compound; space group; functional; result
La₂Sb₅ClO₁₀; Pnma; ML-DFT-r2SCAN; highest polar longitudinal optical phonon frequency 731 1/cm
Ba6Te3OS2; C2/m; ML-r2SCAN+rVV10; B/G 1.80
Sr₂BaAs₂; Cmc2₁; ML-r2SCAN+rVV10 and r2SCAN; hole polaron binding energy 31 meV
CdUF₆; Fm-3m; ML-r2SCAN+U; cv at 298 K 0.383 J/(g K)